All results below come from a machine-learned surrogate that estimates what the named method would give; none is a calculation or measurement. Some random noise has been added.

The ML-estimated HSE06 binding energy (energy released when two neutral defects form a neutral pair) for the N-on-As substitution in the first coordination shell of a single Ru interstitial in BAs is 2.47 eV.
Next is Si on the Zn sublattice and one Te atom in place of a host Se atom on neighbouring sites in zinc-blende ZnSe, where ML-estimated HSE06 puts the binding energy (cost of moving the two defects far apart, all species neutral) at 0.46 eV.
As for the 1NN complex of an extra Cu atom between lattice sites with the C-on-Hf substitution in polar orthorhombic HfO2, the neutral-pair binding energy with ML-estimated HSE06 comes out at 2.30 eV.
The short answer is that the ML-estimated HSE06 pairing energy (isolated neutral defects minus neutral pair, positive if bound) for one O atom in an interstitial position with a single Si atom replacing Zr as its nearest neighbour in Hf0.5Zr0.5O2 in hafnia's polar orthorhombic form, with Hf and Zr in alternate (001) planes is about 0.44 eV.
ML-estimated HSE06 | a pair of adjacent defects in BN (P63/mmc) comprising substitutional Sn on the B site and an empty B lattice site | pair binding energy (energy of the isolated neutral defects minus that of the neutral pair) | about 6.6 eV
The ML-estimated HSE06 prediction for the pairing energy (isolated neutral defects minus neutral pair, positive if bound) of the Ta_i defect and Bi on the S sublattice on neighbouring sites in bulk 2H-MoS2 is 0.5 eV.
Evaluating the neutral-state binding energy for a vacant Zn site paired with P substituting for Se at nearest-neighbour distance in ZnSe (F-43m) with ML-estimated HSE06 gives 0.1 eV.
Estimated binding energy for Sb occupying one As site next to the N_i defect in AlAs (remark: all defects neutral) (ML-estimated HSE06): 0.58 eV.
Property: neutral-pair binding energy (positive when the pair is more stable than its separate neutral parts); system: the N_As substitutional defect paired with an extra W atom between lattice sites at nearest-neighbour distance in AlAs; ML-estimated HSE06 value: 0.0 eV.
Method: ML-estimated HSE06; property: association energy (energy released on pairing, with all species neutral); structure: an interstitial Mo atom and Ag at an interstitial site in adjacent positions in the bixbyite In2O3 lattice; value: 0.23 eV.
ML-estimated HSE06 defect-pair binding energy (all species neutral, positive for attraction) for the nearest-neighbour configuration of a single Br atom replacing Se and the O-on-Se substitution in bulk 2H-WSe2: about 0.5 eV.
Property: neutral binding energy (referenced to the two isolated neutral defects, positive if pairing is favoured); system: the nearest-neighbour pair of Ga at a site normally held by Ti and a vacancy on the Sr sublattice in SrTiO3; ML-estimated HSE06 value: 0.0 eV.
Our ML-estimated HSE06 estimate of the pair binding energy (neutral charge states, negative if unbound) for a single Nb interstitial and P substituting for O in adjacent positions in the Al2O3 (C2/m) lattice is 5.13 eV.
The entry for one Cu atom in place of a host Te atom and an extra Ta atom on the monolayer on neighbouring sites in monolayer MoTe2 records the ML-estimated HSE06 binding energy (energy released when two neutral defects form a neutral pair) as 0.7 eV.
Checked the ML-estimated HSE06 neutral-pair binding energy for Sn on the Ce sublattice adjacent to C at a site normally held by O in fluorite CeO2 and got 2.4 eV.
With ML-estimated HSE06, the neutral-pair binding energy (positive when the pair is more stable than its separate neutral parts) for the Hf_i defect and the P-on-Ce substitution on neighbouring sites in fluorite CeO2 is about 3.2 eV.
The ML-estimated HSE06 result for the neutral-pair binding energy of Mo substituting for N and an interstitial Ru atom on neighbouring sites in orthorhombic Si2N2O is about 5.1 eV.
